- In0.5625Ga0.4375As0.0625P0.9375/AlAs0.6875P0.3125 heterojunction, pseudomorphic on GaAs(001): ML-HSE06 + SOC (remark: this method failed a lab check) electron barrier from the first layer into the second -0.09 eV
- AlAs0.125Sb0.875/GaAs0.25P0.75 heterojunction, pseudomorphic on GaAs(001): ML-HSE06 + SOC (remark: this method failed a lab check) hole barrier from the first layer into the second 0.79 eV
- ScPt (110)/MoSi2 (110) interface, coincidence cell 3: ML-r2SCAN+rVV10 (remark: this method failed a lab check) work of separation 3.05 J/m²
- monolayer MoSSe (S side down) on Ir(111): ML-r2SCAN+rVV10 unrelaxed work of separation 1.41 J/m²
- cubic LaAlO3 (100)/AuPS3 (001) (C2/m) interface: ML-r2SCAN+rVV10 with HSE06 band edges valence offset (film less substrate) -0.54 eV
- Th2TiV3(0001) (R-3m): ML-r2SCAN meta-GGA surface energy 1.41 J/m²
- Al7Si3O15 (Pbca): ML-HSE06 hybrid DFT predicted band gap 3.66 eV
- SrTaF7 (P2_1/m), S_F center: ML-r2SCAN with HSE06 band edges (remark: further charges may be stable) transition level above valence band (+1/0) 3.72 eV
- MgLuMoO4 (Imma): ML-r2SCAN+U (remark: without LO-TO splitting) highest zone-center phonon 626 cm⁻¹
- ZnIn2S4 (Fd-3m), at 300 K: ML-r2SCAN meta-GGA isotopically pure lattice thermal conductivity 6.7 W/(m K)
- PdHf24Ti7O64 (Cm): ML-r2SCAN meta-GGA static dielectric constant 26.1
- a-SiO2/a-HfO2 (oxide layer: 75% Ho + 25% Mg): ML-r2SCAN meta-GGA (remark: a learned potential made the glass; this method failed a lab check; the HfO2 is largely crystalline) threshold shift -0.348 V
- ZnInSiAs3 (Cm), Zn on In's site, in the growth that favours it most: ML-r2SCAN+rVV10 with HSE06 band edges (remark: further charges may be stable) formation energy with Fermi level in mid gap -0.23 eV
- monolayer InSe on HfN(100): ML-r2SCAN+rVV10 unrelaxed work of separation 2.21 J/m²
- Fe4GaP3 (P2_12_12): ML-r2SCAN meta-GGA bulk modulus 150 GPa
- ScInGaBiO6 (P-1): ML-r2SCAN meta-GGA shear modulus 65 GPa
- EuNi(0001) (R-3m): ML-r2SCAN meta-GGA adsorption energy of CO by r2SCAN -1.36 eV
- Bi2Ge3O9 (P63/m): ML-HSE06 hybrid DFT static dielectric constant 10.9
- NaMg2(SeO3)2(OH) (Pnma): ML-r2SCAN meta-GGA hole mass 6.1 m_e
- Li3Sc4GeAsO11 (Pbcn): ML-r2SCAN meta-GGA hole mass 4.1 m_e
- In2Ge2O7 (P21/c), (010) surface, from the bulk band edges: ML-HSE06 hybrid DFT ionization energy 8.84 eV
- SrYCuTe2S (Cmcm): ML-r2SCAN+rVV10 (remark: without LO-TO splitting) highest zone-center phonon 273 cm⁻¹
- CsPaIrO6 (Imma): ML-r2SCANh formation energy -2.15 eV per atom
- Al3Si4Ni5PdRh (Ima2): ML-r2SCAN meta-GGA shear modulus 77 GPa